Rough figures, taken from calculations and perturbed at random.

In this work, the band offset shift (Si − Si₀.₇₅Ge₀.₂₅) for O_i at the Si/Si₀.₇₅Ge₀.₂₅(001) heterointerface (1.66×10¹⁴ atoms/cm²) (remark: the alloy is an ordered stand-in; a nearly equal site gives another shift) at the approximate HSE level is about -0.1 eV.
When Sc in place of Al or Ga at the interface of Al0.5Ga0.5As on GaAs(001) (1.56×10¹⁴ per cm²) is treated with approximate HSE, the change in the band discontinuities ΔE_v and ΔE_c (Al₀.₅Ga₀.₅As minus GaAs) is about 0.02 eV.
Estimated change in the band discontinuities ΔE_v and ΔE_c (AlN minus GaN) for In in place of Al or Ga at the interface of AlN on GaN(0001) (0.71×10¹⁴ per cm²) (approximate r²SCAN): about -0.05 eV.
Applied to Pb in place of Ge at the interface of GaAs on Ge(110) (1.46×10¹⁴ per cm²), approximate HSE gives the band line-up shift (GaAs minus Ge) as about 0.05 eV.
Note on substitutional N on the As or P site at the In₀.₅Ga₀.₅P/GaAs(001) heterointerface (1.56×10¹⁴ atoms/cm²): change in the band discontinuities ΔE_v and ΔE_c (In₀.₅Ga₀.₅P minus GaAs) with approximate HSE is about 0.01 eV.
Our approximate HSE estimate of the change in the band discontinuities ΔE_v and ΔE_c (Al₀.₂₅Ga₀.₇₅N minus GaN) for substitutional B on the Al or Ga site at the Al₀.₂₅Ga₀.₇₅N/GaN(0001) heterointerface (2.85×10¹⁴ atoms/cm²) is about 0.00 eV.
What does approximate HSE give for the change in the band discontinuities ΔE_v and ΔE_c (Al₀.₂₅Ga₀.₇₅As minus GaAs) of an interstitial chlorine atom at the interface of Al₀.₂₅Ga₀.₇₅As grown on (001)-oriented GaAs (1.56×10¹⁴ atoms/cm²)? 0.04 eV.
If approximate r²SCAN is used for O_i at the Ge/Si₀.₂₅Ge₀.₇₅(001) heterointerface (0.79×10¹⁴ atoms/cm²) (remark: the alloy is an ordered stand-in), the resulting band offset shift (Ge − Si₀.₂₅Ge₀.₇₅) is 0.0 eV.
